ML-DFT-r2SCAN predicts that cadmium pyroarsenate (C2/c) has a r2SCAN high-frequency relative permittivity of 3.44.
ML-r2SCAN with hybrid band edges predicts that the 4H-SiC–Ta₀.₇Tm₀.₃O₂.₂ interface (remark: a learned potential made the glass; this method failed a lab check; 4f levels left out) has a conduction-band offset ΔEc (Ta₀.₇Tm₀.₃O₂.₂ relative to 4H-SiC) of 0.34 eV.